Properties predicted by machine learning for real and hypothetical materials:

When In4SiAg4SnS12 in Cc is calculated with ML-r2SCAN (remark: without LO-TO splitting), the highest optical phonon frequency at Γ is 514 1/cm.

When AlLiSe2 in P-4m2 is calculated with ML-r2SCAN+rVV10 (remark: without LO-TO splitting), the highest optical phonon frequency at Γ is 424 1/cm.

When BiAgCs2Cl6 in Pbca is calculated with ML-HSE06, the electronic part of the relative permittivity (ε_el) is 3.46.

When Ga3Ti4Ta2C3 in P31m is calculated with ML-r2SCAN, the ΔE_f is -0.78 eV per atom.

When a neutral Au vacancy in Au2HgF8 in P21/c (gold chemical potential at its upper limit) is calculated with ML-r2SCAN, the defect formation enthalpy ΔH_f is 5.44 eV.

When the (010) surface of K3ScO3 in P21/c (from the bulk band edges) is calculated with ML-HSE06, the ionization energy is 3.90 eV.

We ran ML-HSE06 on Sn5Sc6Ca in Immm and found that its estimated E_g is 0.00 eV.

When Hf3Si2 on Ge(111) is calculated with ML-r2SCAN with HSE06 band edges (remark: this method failed a lab check), the Φ_Bn is 0.53 eV.

We ran ML-r2SCAN+rVV10 on amorphous N:H (57 at.% N and 43 at.% H, 2.306 g/cc) (remark: a learned potential made the glass) and found that its formation energy E_f is -0.07 eV per atom.

We ran ML-r2SCAN+rVV10 with HSE06 band edges on Ge2As2Te5(0001)/HfSe3(001) and found that its valence band offset E_v(Ge2As2Te5) − E_v(HfSe3) is 0.63 eV.

We ran ML-r2SCAN on Ca3TaSi2B3O14 in P321 (at 300 K) and found that its k_L (no isotope scattering) is 2.04 W m-1 K-1.

When Sn3Bi2S8 in C2/m is calculated with ML-r2SCAN+rVV10, the G is 14.5 GPa.

When the NbP(001)/MnPS3(001) interface is calculated with ML-r2SCAN+rVV10 (remark: this method failed a lab check), the work of interfacial separation is 2.32 J m-2.

When AlGaAuAgTe4 in I-4 is calculated with ML-r2SCAN, the electronic part of the relative permittivity (ε_el) is 10.6.

When Ru3Ni4AlLa10 in P4/nmm is calculated with ML-r2SCAN+rVV10, the estimated E_g is 0.00 eV.

We ran ML-r2SCAN on Al3Ti9Y2La10 in Cmmm and found that its G is 24.3 GPa.